Approximate values: calculated results with some random noise added.

Within approximate r²SCAN, the upper limit of the migration energy for three-dimensional diffusion for Ca migration by the interstitial mechanism in ZnO (P63mc, wurtzite, charge +2) (remark: In r2SCAN a form with the displaced host atom further from the guest, or the host further rearranged, lies up to 0.3 eV below the lowest compact form) comes to about 0.53 eV.
Within approximate HSE, the Eb (Fermi level at the conduction band minimum, energy cost of separating the pair) for the complex formed by O at the N position and Mg at the B position in zinc blende boron nitride comes to 1.14 eV.
Approximate r²SCAN+rVV10 with HSE06 band edges puts the conduction band offset of ZrNCl with respect to PtSe2 for a ZrNCl/PtSe2 van der Waals heterostructure at about -0.55 eV.
The Eb ((C_Si–Ti_Si)⁰ from C_Si⁰ + Ti_Si⁰, energy cost of separating the pair) that approximate r²SCAN assigns to the complex formed by Ti at the Si position and C on the Si site in 4H-silicon carbide (P63mc, hexagonal) is 0.2 eV.
For a system consisting of the Re–vacancy pair moving on the Nb sublattice in niobium, the approximate r²SCAN activation energy for diffusion is about 4.7 eV.
In the approximate r²SCAN description of Ga migration by the vacancy mechanism in Ru (P63/mmc, hcp, on Ru's site, paired with a vacancy of Ru), the solute–vacancy binding energy Eb (Eb > 0 for attraction) is about 0.36 eV.
In the approximate HSE description of the complex formed by F at the O position and C at the O position in monoclinic zirconium dioxide, the metastable E_CBM - E(5+/6+) is 3.8 eV.
In the approximate PBE0 description of B on N's site in h-BN (P63/mmc), the E(2−/−) - E_VBM is 5.24 eV.
The approximate r²SCAN result for the average segregation energy per defect of the S-doped Mo Σ17(334) grain boundary (interstitial site 3) is -2.8 eV.
The value we adopt for the approximate r²SCAN E_seg (from bulk Si) of Ge on (110) Si with P substitution for either Ge or Si at the interface (0.8×10¹⁴ per cm²) is -0.01 eV.
Approximate HSE puts the migration barrier in all three dimensions for the P–vacancy pair moving on the As sublattice in aluminum arsenide (q=-1) at 2.64 eV.
With the approximate r²SCAN functional, the E_seg (from bulk Ge) for the Si0.5Ge0.5/Ge(001) heterojunction with Li incorporated interstitially at the interface (0.78×10¹⁴ per cm²) (remark: the alloy is an ordered stand-in) works out to -0.06 eV.
The short answer is that the approximate r²SCAN+rVV10 Wad (unrelaxed) for monolayer PtS2 on Bi(01-12) is about 0.19 J/m^2.
Checked the approximate r²SCAN solute–vacancy binding energy Eb (Eb > 0 for attraction) for the Pd–vacancy pair moving on the Ti sublattice in hcp titanium and got 0.1 eV.
The approximate r²SCAN+rVV10 with HSE06 band edges value of the conduction band offset of Ag2ZnSnS4 with respect to SiGe for the Ag2ZnSnS4 (001)/SiGe (110) interface is about -0.15 eV.
Evaluating the E_seg (from bulk Si) for O as an interstitial at the interface of Si on Si0.75Ge0.25(001) (1.66×10¹⁴ per cm²) (remark: the alloy is an ordered stand-in; a nearly equal site gives another shift) with approximate HSE gives -0.1 eV.
Note on a Σ27(115) grain boundary in Ir, second form, with H for its tight atom: average segregation energy per defect with approximate HSE06 (Ansatz, on a learned potential's structure, mesh ang: 24) is about -0.7 eV.
